# Approximate values from a learned model (not first-principles results)

Ca2Mg16AlIr12 (space group P-43n) by ML-r²SCAN → absorptive part of the interband relative permittivity at 5 eV 5.36
rhombohedral Ti3Al4C6 (space group R-3m) by ML-r²SCAN → SOC-corrected cohesive energy 6.23 eV atom⁻¹
monoclinic Sc2Ga3Ir3B4 (space group P2/m) by ML-r²SCAN → elastic stiffness constant C11 336 GPa
tetragonal MgFe2B2C (space group I4/mmm) by ML-r²SCAN → ω_p,max 3.06 eV
triclinic YZr6ScRh8 (space group P-1) by ML-r²SCAN → shear wave velocity 2.16 km/s
triclinic CdIn6Ga2Te10Se3 (space group P-1), at T = 300 K by ML-r²SCAN+rVV10 → lattice thermal diffusivity (D_lat) 1.28 mm²/s
film of Zn(0001) on Zr-terminated orthorhombic perovskite-structured CaZrO3(010) by ML-r²SCAN+rVV10 (remark: this method failed a lab check) → contact angle (CA) 67 deg
orthorhombic Ga12Te9As4Se3 (space group Cmcm) by ML-r²SCAN shifted to the HSE06 gap → n_∞ 3.01
Sr4PdZn2Mn (space group R-3m) by ML-r²SCAN → absorptive part of the interband relative permittivity at 3 eV 4.94
monoclinic Ba2PdCl5 (space group C2/c) by ML-r²SCAN → phonon free energy at 50 K 23.5 meV/atom
rhombohedral Cd2Sc2Se5 (space group R-3m) by ML-r²SCAN+rVV10 → modulus of elasticity 50 GPa
monoclinic CaRuZn2 (space group P2_1/m) by ML-r²SCAN → Ranganathan–Ostoja-Starzewski anisotropy index 1.92